{"compound": "amorphous Sn75In10Hf10W5 oxide", "method": "ML-r2SCAN+rVV10", "remark": "a learned potential made the glass", "energy of formation [eV atom⁻¹]": -2.0}